Learned estimates of DFT results for materials that may not exist.

## Rb3BiO3 [#198], calculated at 300 K
ML-r²SCAN results
isotopically pure lattice thermal conductivity: 0.6 W/(m K)

## BaMg2Si2O7 [#31], calculated at 300 K
ML-r²SCAN results
isotopically pure lattice thermal conductivity: 1.8 W/(m K)

## Cs2AgInF6 [Fm-3m], at 300 K
ML-r²SCAN results
isotopically pure lattice thermal conductivity: 0.8 W/(m K)

## Hg2BiNiO6 [#87], calculated at 300 K
ML-r2SCAN+U results
isotopically pure lattice thermal conductivity: 2.6 W/(m K)